Values estimated by a neural network for materials that may not exist (not calculations)

ML-DFT (r2SCAN) run on WRu₅ in P6₃22, Ru–W antisite pair, charge: 0 finished: energy cost of swapping two nearby atoms = -0.22 eV
ML-DFT (r2SCAN) run on Sr₃Al₃SbSi₂O₁₄ in P321, Al–Si antisite pair, charge: 0 finished: energy cost of swapping two nearby atoms = 1.11 eV
ML-r2SCAN+rVV10 run on V₆Rh₇Bi₇ in P1, Rh–Bi antisite pair, charge: 0 finished: energy cost of swapping two nearby atoms = 2.48 eV
ML-DFT (r2SCAN) run on TbZrSi in I4/mmm, Tb–Zr antisite pair, charge: 0 finished: energy cost of swapping two nearby atoms = 0.64 eV
ML-r2SCAN+rVV10 run on Cu₂CdSnTe₄ in I4̄2m, Cd–Cu antisite pair, charge: 0 finished: energy cost of swapping two nearby atoms = 0.18 eV
ML-DFT (r2SCAN) run on SrTe₂O₅ in P2₁/c, Te–O antisite pair, charge: 0 finished: energy cost of swapping two nearby atoms = 4.74 eV
ML-DFT (r2SCAN) run on TiNbS in P4/nmm, Nb–Ti antisite pair, charge: 0 finished: energy cost of swapping two nearby atoms = 0.73 eV
ML-DFT (r2SCAN) run on Pd2Mg in Pnma, Pd and Mg on each other's sites, charge: 0 finished: energy cost of swapping two nearby atoms = 1.40 eV